At the ML-r²SCAN with HSE06 band edges level, an O vacancy (VO) in tetragonal dizinc titanate (remark: further charges may be stable) shows a charge-state transition level (+/0) referenced to the VBM of 3.07 eV.

According to ML-r²SCAN with HSE06's shift, a-Si27P25Se48 (at.%) (remark: a learned potential made the glass; this method failed a lab check) has a predicted Tauc gap of 2.12 eV.

At the ML-r²SCAN level, the Th–Hf antisite pair in monoclinic BaHf3Th3As4O23 (P21) (charge: 0) shows an E_f (close antisite pair) of 0.72 eV.

According to ML-HSE06, orthorhombic MnFeSc2O6 (Ibca) has a high-frequency relative permittivity of 4.65.

At the ML-r²SCAN level, monoclinic PbSn3Mo4O16 (Pm) shows a compression modulus of 20.4 GPa.

According to ML-r²SCAN, molybdenum containing dissolved oxygen at 400 kelvin has a GB segregation free energy of -2.66 eV.

At the ML-r²SCAN level, the (10-10) surface of Sc3Pd5In (P63/mcm) shows a γ_surf of 1.34 J m⁻².

According to ML-r²SCAN, a dilute Mn solute in Ga (Fm-3m) has an enthalpy of solution from the pure element of -0.29 eV.

According to ML-r²SCAN, a-(SiO2)0.726(Al2O3)0.197(Y2O3)0.076 (remark: a learned potential made the glass) has a static dielectric constant of 6.30.

At the ML-r²SCAN level, the (30-1) facet of monoclinic BiSc3Se6 (P21/m) shows a γ_surf of 0.43 J m⁻².

According to ML-HSE06+SOC, In0.125Ga0.875As/InAs on GaAs(001) (remark: this method failed a lab check) has a hole barrier from In0.125Ga0.875As into InAs of -0.29 eV.

At the ML-r²SCAN level, the (100) facet of tetragonal Fe5GaC2 (P4) shows a WF of 4.39 eV.